Estimates, from a fitted model

For each compound: ML-estimated Vickers hardness [GPa]; ML-estimated Young's modulus [GPa]; ML-estimated heat of formation [eV/atom]
Mo0.948Al0.7632B0.1908Si1.098, 9.5 290 -0.42
CrLi₃S₃ (R3c, rhombohedral), 2.46 67 -1.3
CrGe₂, 4.87 210 -0.04
AlBOs, 14.8 370 -0.44
Ti₀.₂₄V₀.₁₇Zr₀.₁₅₃Nd₀.₀₁₇Ta₀.₁₇Co₀.₁₇Zn₀.₀₈, 6.5 140 -0.19
Sm2Ag2S3, 2.12 77 -1.5
ZrSiW, 13.3 300 -0.67
SnBW, 10.5 270 -0.11
CdHf₅Si₂, 8.2 190 -0.59
PtSb0.399B0.171Bi1.35 (Pa-3), 4.14 90 -0.28
ErMn₂B₂, 7.9 220 -0.48
GdAg9Te6, 0.83 41 -0.37
Ag₂Ba₂Se₅Sm (C2/m, monoclinic), 1.60 59 -1.6
VPtS (P2₁3, cubic), 4.92 140 -0.70
GaCs₃O₃, 2.03 34 -1.8
NbTlO₄, 5.1 120 -2.0